Approximate values from a learned model for materials that may not exist (not simulated directly).

[ML-DFT-r2SCAN] EuAu₂F₈ (I-4): bulk modulus −V(∂P/∂V) = 37 GPa
[ML-DFT-r2SCAN] Sr₂Sb₂O₇ (P-3): bulk modulus −V(∂P/∂V) = 99 GPa
[ML-DFT-r2SCAN] ZnHfPd₂ (P4/mmm): bulk modulus −V(∂P/∂V) = 160 GPa
[ML-r2SCAN+U] pyrochlore Y₂Pt₂O₇: bulk modulus −V(∂P/∂V) = 211 GPa
[ML-DFT-r2SCAN] Hf₆ZnGe₃B₂O₂₂ (C2/c): bulk modulus −V(∂P/∂V) = 213 GPa
[ML-DFT-r2SCAN] SrCa2GaBi4Au4 (P-4m2): bulk modulus −V(∂P/∂V) = 57 GPa
[ML-r2SCAN+rVV10] AsBi₃ (Cm): bulk modulus −V(∂P/∂V) = 34 GPa
[ML-r2SCAN+rVV10] Sr₆InAg₂Ir₃ (C2/m): bulk modulus −V(∂P/∂V) = 37 GPa